Neural-network predictions for known or invented materials (not first-principles results).

amorphous La45Co44Bi11 oxide was studied in ML-r2SCAN+rVV10 (remark: a learned potential made the glass), where its Young's modulus equals 72 GPa. a-Lu$_{19}$Te$_{81}$ was studied in ML-r2SCAN+rVV10 (remark: a learned potential made the glass), where its Young's modulus equals 24 GPa. amorphous Fe$_{48}$B$_{33}$Co$_{13}$Cr$_{6}$ alloy was studied in ML-DFT (r2SCAN) (remark: a learned potential made the glass; the modulus is about 15% above a fully relaxed glass's), where its Young's modulus equals 208 GPa. amorphous 57.1ZnO-25Ga$_{2}$O$_{3}$-17.9In$_{2}$O$_{3}$ (mol%) was studied in ML-r2SCAN+rVV10 (remark: a learned potential made the glass), where its Young's modulus equals 101 GPa. amorphous 78SrO-14GeO$_{2}$-8TiO$_{2}$ (mol%) was studied in ML-r2SCAN+rVV10 (remark: a learned potential made the glass), where its Young's modulus equals 58 GPa. a-Ga$_{44}$Se$_{45}$S$_{11}$ was studied in ML-r2SCAN+rVV10 (remark: a learned potential made the glass), where its Young's modulus equals 44 GPa. Within ML-r2SCAN+rVV10, amorphous Si58N26H10O6 at 2.726 g/cm³ (remark: a learned potential made the glass) is found to have a Young's modulus of 159 GPa. a-Co$_{41}$B$_{50}$Sr$_{9}$ was studied in ML-DFT (r2SCAN) (remark: a learned potential made the glass; the modulus is about 15% above a fully relaxed glass's), where its Young's modulus equals 153 GPa. amorphous Hf8Sb92 was studied in ML-r2SCAN+rVV10 (remark: a learned potential made the glass), where its Young's modulus equals 35 GPa. amorphous Cu$_{69}$W$_{31}$ alloy (mass density 2.686 g cm⁻³) was studied in ML-r2SCAN+rVV10 (remark: a learned potential made the glass), where its Young's modulus equals 194 GPa. Within ML-r2SCAN+rVV10, amorphous 61.3La$_{2}$O$_{3}$-38.7ZrO$_{2}$ (mol%) (remark: a learned potential made the glass) is found to have a Young's modulus of 88 GPa. a-Sb$_{39}$Se$_{46}$Te$_{15}$ was studied in ML-r2SCAN+rVV10 (remark: a learned potential made the glass), where its Young's modulus equals 20 GPa.